Surrogate-model predictions

When B on Si's site next to Ga on Si's site in 3C-SiC (space group F-43m) is calculated with surrogate HSE06 hybrid DFT, the pair binding energy (B_Si^{0} + Ga_Si^{0} -> (B_Si-Ga_Si)^{0}, isolated defects minus complex) is 0.47 eV.
We ran surrogate HSE06 hybrid DFT on S on O's site next to W on Hf's site in HfO2 (space group Pca21) and found that its pair binding energy (S_O^{0} + W_Hf^{+} -> (S_O-W_Hf)^{+}, isolated defects minus complex) is 0.75 eV.